## Hf3Ca2Al4 in C2/m
ML-r2SCAN results
imaginary part of the dielectric constant at a wavelength of 633 nm: 18.4

## Sr2GeN3 in No. 2
ML-r2SCAN results
electron effective mass including polaronic renormalisation: 1.06 m_0

## HfAu9In2 in No. 123
ML-r2SCAN results
λ_dip (reflectance): 483 nm

## Sr6Sc3Sb4Cl3O15 in No. 129
ML-r²SCAN+rVV10 shifted to the HSE06 gap results
optical absorption edge at 1 μm⁻¹ (direct transitions only): 2.70 eV

## CrRh2 in Cmcm
ML-r2SCAN results
B/G ratio: 1.75

## Sc2InAl2 in No. 127
ML-r2SCAN results
C33: 125 GPa

## Ba5Bi2O2 in No. 123
ML-r²SCAN+rVV10 results
first-order pressure coefficient of the electronic gap: -26 meV/GPa

## MgCo6Ni3F8 in No. 4, calculated at 300 K
ML-r²SCAN+U results
heat-capacity-weighted anharmonic linewidth (% of frequency): 2.26

## Sc6Cu5Pb2O22 in No. 63
ML-r²SCAN+U results
volume per atom: 10.8 Å3/atom

## Sr2Ni3B2SeO11 in C2/m
ML-r²SCAN+U results
phonon free energy at 50 K: 83.0 meV/atom

## Nb3Te on β-Ga2O3(001)
ML-r²SCAN with HSE06 band edges results
remark: this method failed a lab check
p-type barrier height: 4.10 eV

## elemental nitrogen (N) in No. 227, vacancy
ML-DD-RSH-CAM results
remark: further charges may be stable
trap depth Ec − Et (0/+1): 5.87 eV